Machine-learning estimates, not calculations

ML-HSE06 gives the 1NN complex of one Ni atom in an interstitial position with the Li interstitial in cuprite (Cu2O) a binding energy (positive if they attract) (between neutral defects) of 0.18 eV.

ML-estimated HSE06 gives S on C's site next to interstitial Cr in 4H-SiC [P63mc] (remark: shallow levels aren't counted) a ε(+4/+3) referenced to the valence band edge of 0.16 eV.

surrogate HSE06 gives one F atom in an interstitial position in the first coordination shell of Ba at a site normally held by Al in θ-Al2O3 [C2/m] (remark: shallow levels aren't counted) an energy of the +2/+1 transition above the valence band top of 0.09 eV.

ML-estimated HSE06 predicts that Cl substituting for O immediately neighbouring As occupying one O site in orthorhombic Si2N2O has a binding energy (positive if they attract) (between neutral defects) of 3.09 eV.